hexagonal Zr (P6₃/mmc), dilute solid solution of aluminum; ML-r2SCAN; ΔH_sol (elemental solute reference): -0.83 eV
cubic Co (Im-3m), dilute solid solution of aluminum; ML-r2SCAN; ΔH_sol (elemental solute reference): -1.02 eV
hexagonal C (P6₃/mmc), dilute N at a substitutional site; ML-r2SCAN+rVV10; ΔH_sol (elemental solute reference): 1.02 eV
Bi (R-3m), dilute La solute; ML-r2SCAN+rVV10; ΔH_sol (elemental solute reference): -1.31 eV
face-centered cubic Pd, dilute solid solution of magnesium; ML-r2SCAN; ΔH_sol (elemental solute reference): -2.21 eV
hexagonal Al (P6₃/mmc), dilute solid solution of zinc; ML-r2SCAN; ΔH_sol (elemental solute reference): 0.27 eV
omega-Hf, dilute solid solution of silicon; ML-r2SCAN; ΔH_sol (elemental solute reference): -0.58 eV
hexagonal Se (P6₃/mmc), dilute solid solution of molybdenum; ML-r2SCAN; ΔH_sol (elemental solute reference): -0.53 eV
Ti (P6/mmm), dilute Ir solute; ML-r2SCAN; ΔH_sol (elemental solute reference): -1.47 eV
P (R-3m), dilute Sb solute; ML-r2SCAN+rVV10; ΔH_sol (elemental solute reference): 0.90 eV